These calculated values have been blurred a little, so none is exact

approximate HSE06 gives Ga in place of one Zn atom next to Mg in place of one Zn atom in InGaZnO4 (space group P2/m) (an ordered alloy) a binding energy with pair and constituents neutral of 0.07 eV.
approximate HSE06 predicts that Ga occupying one Si site adjacent to one P atom in place of a host Si atom in α-quartz SiO2 (remark: the host may rearrange around Ga_Si–P_Si(-2)) has a binding energy evaluated at the conduction band's bottom of -0.36 eV.
approximate HSE06 predicts that N substituting for O and a single W atom replacing Hf on neighbouring sites in Hf0.5Zr0.5O2 in hafnia's polar orthorhombic form, with Hf and Zr in alternate (001) planes (remark: a level of N_O–W_Hf may be missing) has a binding energy in the neutral charge state of 2.55 eV.
approximate HSE06 gives tin in place of one indium atom next to a hydrogen interstitial in In0.5Ga0.5As, with In and Ga in alternate (001) planes (the real alloy is mostly random) a pair binding energy for a Fermi level at mid-gap of -0.42 eV.